ML estimates for known or invented materials (not first-principles results)

1. Ag1 Ba1 Sn3 (I4mm, tetragonal): ML-r²SCAN C12 42 GPa
2. scheelite yttrium phosphate: ML-r²SCAN C12 123 GPa
3. Al2 Ca1 Ir1 (Pnma, orthorhombic): ML-r²SCAN C12 60 GPa
4. Mo6 Ta5 V1 (Immm, orthorhombic): ML-r²SCAN C12 168 GPa
5. Ga4 Rh1 Sr2 Zn3 (P-4m2, tetragonal): ML-r²SCAN C12 32 GPa
6. Ni2 Ru18 Ta3 Ti15 Zr2 (P6<sub>3</sub>/mmc, hexagonal): ML-r²SCAN C12 149 GPa
7. Ir1 Pd1 Pt2 (R3m, rhombohedral): ML-r²SCAN C12 204 GPa
8. TiNb2Si2 (P4/mbm): ML-r²SCAN C12 98 GPa